# Machine-learning estimates for materials that may not exist (not first-principles results)

ML-r²SCAN gives HgW2Se2S2 (P-3m1, No. 164) (temperature: 300) a r2SCAN-BTE orientationally averaged lattice thermal conductivity at 300 K in the isotopically pure limit of 16.9 W/mK.

ML-r²SCAN gives SrFe5BiO10 (P-1, No. 2) (300 K) an isotopically pure κ_ph of 2.36 W/mK.

ML-r²SCAN gives Be5Cd3In2Ag2Te12 (C2/m, No. 12) a r2SCAN-BTE orientationally averaged lattice thermal conductivity at 300 K in the isotopically pure limit of 1.81 W/mK.

ML-r2SCAN+rVV10 predicts that Ag2Sn2Ge6S9 (P-3) (temperature: 300) has a r2SCAN-BTE orientationally averaged lattice thermal conductivity at 300 K in the isotopically pure limit of 0.71 W/mK.

ML-r²SCAN predicts that Be2SeTe (P4_2/m, No. 84) has a r2SCAN-BTE orientationally averaged lattice thermal conductivity at 300 K in the isotopically pure limit of 20.3 W/mK.

ML-r²SCAN gives PAlSi2As4 (Pc, No. 7) a r2SCAN-BTE orientationally averaged lattice thermal conductivity at 300 K in the isotopically pure limit of 28.1 W/mK.

ML-r2SCAN+rVV10 predicts that Sr3Mg9Zn4Se16 (P2_1, No. 4) has a r2SCAN-BTE orientationally averaged lattice thermal conductivity at 300 K in the isotopically pure limit of 1.43 W/mK.

ML-r²SCAN predicts that zinc silicate (Pmma, No. 51) (300 K) has an isotopically pure κ_ph of 9.6 W/mK.

ML-r²SCAN predicts that Si4C2ON2 (P-1, No. 2) (300 K) has an isotopically pure κ_ph of 113 W/mK.

ML-r2SCAN+rVV10 predicts that Li3La3MoSe6S2 (P1, No. 1) has a r2SCAN-BTE orientationally averaged lattice thermal conductivity at 300 K in the isotopically pure limit of 1.47 W/mK.

ML-r²SCAN predicts that Ca2MoO5 (C2, No. 5) (300 K) has an isotopically pure κ_ph of 5.0 W/mK.

ML-r²SCAN gives Bi2OSe2 (Cmc2_1, No. 36) (300 K) an isotopically pure κ_ph of 1.01 W/mK.

ML-r²SCAN predicts that LaYAlTl2Se5 (Cmm2) has a r2SCAN-BTE orientationally averaged lattice thermal conductivity at 300 K in the isotopically pure limit of 0.57 W/mK.

ML-r²SCAN gives LiMgAgZnAs2 (P-4m2, No. 115) (temperature: 300) a r2SCAN-BTE orientationally averaged lattice thermal conductivity at 300 K in the isotopically pure limit of 1.38 W/mK.

ML-r2SCAN+rVV10 predicts that Cu2GeSe3 (Cmc21) has a r2SCAN-BTE orientationally averaged lattice thermal conductivity at 300 K in the isotopically pure limit of 4.9 W/mK.

ML-r²SCAN predicts that (NH4)2PO2NH2S (P-1, No. 2) (300 K) has an isotopically pure κ_ph of 1.95 W/mK.